Ac2CaO4 in I4/mmm, tetragonal
functional: ML-r2SCAN meta-GGA
remark: without LO-TO splitting
highest phonon wavenumber at q = 0 (without LO–TO splitting): 530 cm-1

TcSiO4 in I-4, tetragonal
functional: ML-r2SCAN, quasi-harmonic to first order
direction-averaged linear expansion coefficient αL(300 K) computed with the r2SCAN functional: 5.8 10⁻⁶/K

zircon-type HfSiO4 (101) covered by tetragonal CuAlS2 (110)
functional: ML-r2SCAN+rVV10 with HSE06 band edges
band offset VBM(film) − VBM(substrate): 2.86 eV

PdTe2 contact to single-layer WSi2N4
functional: ML-r2SCAN+rVV10
unrelaxed interfacial cleavage energy: 0.27 J/m2